ML-r²SCAN predicts that melt-quenched amorphous silicon boron aluminum oxynitride (Si₀.₆₇B₀.₂₅Al₀.₀₈O₀.₈₈N₀.₆₃₇) (remark: a learned potential made the glass) has a static k value of 5.50.
ML-r²SCAN predicts that non-crystalline LaOxNy (O:N = 63:37) (remark: a learned potential made the glass) has a static k value of 28.0.
ML-r²SCAN gives melt-quenched amorphous silicon-hydrogen (64 at.% Si and 36 at.% H, mass density 1.776 g cm⁻³) (remark: a learned potential made the glass) a static k value of 9.4.
ML-r²SCAN predicts that melt-quenched amorphous Hf₀.₅₄Al₀.₃₆Si₀.₁O₁.₈₂ (remark: a learned potential made the glass) has a static k value of 13.6.
ML-r²SCAN gives melt-quenched amorphous aluminum hafnium lanthanum oxynitride (Al₀.₄₈Hf₀.₃₁La₀.₂₁O₀.₇₁N₀.₆₃) (remark: a learned potential made the glass) a static k value of 17.8.
ML-r²SCAN gives melt-quenched amorphous Sn₀.₃₆Ga₀.₂₅In₀.₂Zn₀.₁₉O₁.₅₈ (remark: a learned potential made the glass) a static k value of 14.3.
ML-r²SCAN gives melt-quenched amorphous Co₀.₆₉S₀.₁₇Te₀.₁₄ (remark: a learned potential made the glass) a static k value of 16.5.
ML-r²SCAN predicts that melt-quenched amorphous Zr₀.₅₁Al₀.₃₇P₀.₁₂O₁.₈₈ (remark: a learned potential made the glass) has a static k value of 14.6.